Machine-learning estimates, not calculations

compound & method & work of separation W$_{sep}$ [J/m2] \\
\hline
R-3 CaPtF6(01-12) on P4/nmm LaOF(100) & ML-predicted r2SCAN+rVV10 & 0.7 \\
F-43m LiZnP(110) on I-42d AgInS2(110) & ML-predicted r2SCAN+rVV10 & 1.4 \\
TaIr$_{3}$(100)/Cr$_{3}$C$_{2}$(100) stack & ML-predicted r2SCAN+rVV10 & 5.9 \\
PtSi(101)/PdTe(0001) stack & ML-predicted r2SCAN+rVV10 & 2.5 \\
NbP(103)/HoTl(110) stack & ML-predicted r2SCAN+rVV10 & 2.3 \\
Ibam V6Si5(011) on Pnnm NiSb2(110) & ML-predicted r2SCAN+rVV10 & 2.8 \\
FeCo(110)/TiGa$_{3}$(101) stack & ML-predicted r2SCAN+rVV10 & 3.8 \\
LaPt$_{2}$(110)/HfMo$_{2}$(100) stack & ML-predicted r2SCAN+rVV10 & 4 \\